Calculated results with some random noise added

compound  space group  case  theory  remark  result
diamond-cubic germanium  Fd-3m, no. 227  interstitial N (Nᵢ) diffusion, -1 charge state  approximate HSE06  At the lowest form or the saddle a carrier is only weakly bound, and spreads over much of the supercell  barrier to long-range migration in three dimensions 0.64 eV
α-quartz germanium dioxide  P3₁21, no. 152  interstitial Cu (Cuᵢ) diffusion, +2 charge state, unpaired electrons: 1  approximate r²SCAN  -  E_m along [0 0 1] 0.23 eV
rocksalt magnesium oxide  Fm-3m, no. 225  interstitial K (Kᵢ) diffusion, +1 charge state  approximate r²SCAN  The lowest form's or the saddle's largest moves, in the smaller cell and then in HSE06, add up to over 0.8 Å, so HSE06's value is less sure  barrier to long-range migration in three dimensions 1.48 eV
bixbyite yttrium oxide  Ia-3, no. 206  In–vacancy pair moving on the Y sublattice, -3 charge state  approximate r²SCAN  -  barrier to long-range migration in three dimensions 2.31 eV
zincblende zinc selenide  F-43m, no. 216  Ti–vacancy pair moving on the Zn sublattice, neutral  approximate HSE06  -  barrier to long-range migration in three dimensions 1.53 eV
hcp ruthenium  P6₃/mmc, no. 194  Ni–vacancy pair moving on the Ru sublattice  approximate r²SCAN  -  barrier to long-range migration in three dimensions 1.97 eV
LiTaO3  R3c  Hf migration by the interstitial mechanism, rhombohedral, charge +4  approximate HSE06  -  migration energy barrier E_m parallel to the (0 0 1) plane 4.71 eV
YF3  Pnma  Ni migration by the interstitial mechanism, orthorhombic, charge 0  approximate r²SCAN  -  E_m along [0 1 0] 0.94 eV